Surrogate-model predictions

{"compound": "ZnTe", "space_group": "F-43m", "system": "Si interstitial carrying total charge +1, zinc-blende", "method": "surrogate r2SCAN", "migration energy [eV]": 0.68}
{"compound": "zinc-blende ZnS", "system": "Br_int^+1", "method": "ML-predicted HSE06", "migration energy [eV]": 0.71}
{"compound": "4H-SiC", "system": "mobile interstitial Cr in the +3 charge state", "method": "ML-HSE06", "migration barrier [eV]": 3.17}
{"compound": "GeO2", "space_group": "P42/mnm", "system": "Mo_int with charge 0, rutile", "method": "ML-estimated r2SCAN", "migration enthalpy [eV]": 1.71}
{"compound": "GaSb", "system": "S atom at an interstitial site [0], zinc-blende", "method": "estimated HSE06", "long-range migration barrier [eV]": 0.83}
{"compound": "InGaZnO4", "space_group": "P2/m", "system": "vanadium migration by the interstitial mechanism, ordered crystalline, charge +3", "method": "estimated r2SCAN", "migration barrier [eV]": 1.16}
{"compound": "SnO2", "space_group": "P42/mnm", "system": "interstitial Sb atoms with charge -1, rutile", "method": "estimated r2SCAN", "activation energy for migration [eV]": 0.86}
{"compound": "bixbyite Y2O3", "system": "vacancy-assisted As on Y sites (with V_Y) in charge state -3", "method": "ML-estimated r2SCAN", "hopping barrier for long-range diffusion [eV]": 2.51}
{"compound": "Si2N2O", "space_group": "Cmc21", "system": "Cl_N + V_N complex [+3], orthorhombic", "method": "surrogate r2SCAN", "diffusion barrier [eV]": 4.37}
{"compound": "tetragonal ZrO2", "system": "Zn_int [+2]", "method": "ML-estimated r2SCAN", "diffusion barrier [eV]": 1.68}
{"compound": "Al2O3", "space_group": "C2/m", "system": "Li_Al–V_Al complex in the -5 charge state, θ-phase", "method": "ML-predicted r2SCAN", "energy barrier for diffusion (excluding formation) [eV]": 2.14}
{"compound": "bcc Ta", "system": "Ta-site Na with an adjacent Ta vacancy", "method": "ML-predicted r2SCAN", "hopping barrier for long-range diffusion [eV]": 1.02}